Machine-learning estimates, not calculations

Within surrogate r²SCAN+rVV10, a Fm-3m Co(100)/Pmmn Ag3Sn(001) junction is found to have an ideal work of separation of 2.6 J m-2. a Pm-3m MgPd(110)/P6222 NbSi2(10-10) junction was studied in surrogate r²SCAN+rVV10, where its ideal work of separation equals 2.44 J m-2. Within surrogate r²SCAN+rVV10, a P4/mmm MnGa(001)/Pnma CoB(210) junction is found to have an ideal work of separation of 4.16 J m-2. a P63/mmc Mo2GaC(10-10)/R-3 ZnTiO3(10-14) junction was studied in surrogate r²SCAN+rVV10 (remark: this method failed a lab check: work of separation), where its ideal work of separation equals 0.76 J m-2.